Rough figures, taken from calculations and perturbed at random.

For a system consisting of C on O's site next to interstitial F in α-quartz SiO2 (P3221) (remark: C_O–F_i can rearrange into a lower defect; F_i can rearrange into a lower defect), the approximate HSE Eb (neutral pair from neutral constituents, positive means attraction) is 4.54 eV.
With approximate HSE, the Eb (neutral pair from neutral constituents, positive means attraction) for the (H_i–Sc_Mg) defect complex in rock-salt MgO is 3.7 eV.
Note that the approximate HSE Eb (neutral pair from neutral constituents, positive means attraction) for the (P_Ge–Bi_Ge) defect complex in diamond-cubic Ge is about 0.46 eV.
The approximate HSE data give the Eb (neutral pair from neutral constituents, positive means attraction) for the (Sr_Hf–Mg_Hf) defect complex in o-HfO2 (Pca21) (remark: the host may rearrange around Mg_Hf–Sr_Hf(0); the host may rearrange around Mg_Hf(0)) as about 1.8 eV.
Our approximate HSE estimate of the Eb (neutral pair from neutral constituents, positive means attraction) for the (N_O–Cu_Zn) defect complex in wurtzite ZnO is 0.8 eV.
The approximate HSE functional places the Eb (neutral pair from neutral constituents, positive means attraction) for the (Mg_Zn–F_O) defect complex in InGaZnO4 (P2/m, an ordered alloy) at -0.1 eV.
The approximate HSE data give the Eb (neutral pair from neutral constituents, positive means attraction) for the (Ti_Al–Ge_Al) defect complex in α-Al2O3 (R-3c) as about 0.0 eV.
The approximate HSE data give the Eb (neutral pair from neutral constituents, positive means attraction) for the (Si_Sc–Mg_Sc) defect complex in bixbyite Sc2O3 as 4.73 eV.
For the Eb (neutral pair from neutral constituents, positive means attraction) for the (Zn_Ga–Te_As) defect complex in ZB GaAs, the approximate HSE value is 2.17 eV.
Property: Eb (neutral pair from neutral constituents, positive means attraction); system: Zn on Sn's site next to a vacancy of O in rutile SnO2 (P42/mnm); approximate HSE value: 5.0 eV.
Next is the (N_C–C_Si) defect complex in 3C-SiC (F-43m), where approximate HSE puts the Eb (neutral pair from neutral constituents, positive means attraction) at about 0.58 eV.
Turning to the (Zn_Ga–Sn_Ga) defect complex in InGaZnO4 (P2/m, an ordered alloy), the approximate HSE Eb (neutral pair from neutral constituents, positive means attraction) amounts to about 2.52 eV.
Approximate HSE puts the Eb (neutral pair from neutral constituents, positive means attraction) for the (P_Ge–P_Ge) defect complex in Ge-I at 0.35 eV.
Going by approximate HSE, the Eb (neutral pair from neutral constituents, positive means attraction) for the (Vac_In–Mg_Zn) defect complex in InGaZnO4 (P2/m, an ordered alloy) (remark: the host may rearrange around Mg_Zn–v_In(0); Mg_Zn–v_In can rearrange into a lower defect; the host may rearrange around v_In(0)) should be about -0.46 eV.
